| Compound | Theory | Remark | Effective work function [eV] |
|---|---|---|---|
| crystalline Nb3ZrN4 on amorphous ZrO2 | ML-r²SCAN | a learned potential made the glass; this method failed a lab check | 3.58 |
| ReSi/a-HfSiO<sub>4</sub> interface, interfacial oxygen 2 nm⁻² | ML-r²SCAN | a learned potential made the glass; this method failed a lab check | 4.70 |
| Zr<sub>3</sub>Ru/a-SiO<sub>2</sub> interface | ML-r²SCAN | a learned potential made the glass; this method failed a lab check | 3.60 |
| crystalline YRe/a-SiO<sub>2</sub> interface | ML-r²SCAN | a learned potential made the glass; this method failed a lab check | 3.14 |
| Cr3Mo on amorphous ZrO2 | ML-r²SCAN | a learned potential made the glass; this method failed a lab check | 4.06 |
| crystalline Cu/a-HfSiO<sub>4</sub> interface | ML-r²SCAN | a learned potential made the glass; this method failed a lab check | 4.51 |
| largely disordered HfY/a-HfSiO<sub>4</sub> interface, interfacial oxygen 7 nm⁻² | ML-r²SCAN | a learned potential made the glass; this method failed a lab check | 3.58 |
| YSn/a-SiO<sub>2</sub> interface | ML-r²SCAN | a learned potential made the glass; this method failed a lab check | 3.49 |